Predictions of a model fitted to DFT for materials that may not exist (not first-principles results).

Formula; Functional; Remark; p-SBH [eV]
β-W(110)/BaO2H2(001) interface; ML-r²SCAN+rVV10 with HSE06 band edges; this method failed a lab check; 4.6
SrAg5(0001)/Er2O2Se(0001) interface; ML-r²SCAN+rVV10 with HSE06 band edges; "this method failed a lab check; 4f levels left out"; 1.8